R-3m CdCl2(0001) on P212121 BaGeO3(001); ML-r2SCAN+rVV10 (remark: this method failed a lab check); work of separation (WoS): 0.24 J m⁻²
Cu₂Th₂Si in Cmmm; ML-r²SCAN; formation enthalpy: -0.38 eV/atom
Ru₆TiGe₆ in P6/mmm, (112̄0) slab; ML-r²SCAN; surface energy γ: 1.61 J m⁻²
amorphous Co77Ca19Ge4; ML-r²SCAN (remark: a learned potential made the glass); ρ: 6.24 g/cm^3
Pt2Cu2Be in I4/mmm; ML-r²SCAN; bulk modulus B: 202 GPa
cubic ScF₃(110)/rhombohedral Bi₂GeTe₄(0001) stack; ML-r2SCAN+rVV10 (remark: this method failed a lab check); work of separation (WoS): 0.12 J m⁻²
Ga₂PdZr₂ in P4/mbm; ML-r²SCAN; estimated band gap: 0.00 eV
LiSrP in P6₃/mmc, Pᵢ; ML-HSE (remark: further charges may be stable); ε(0/-) − Ev: 0.89 eV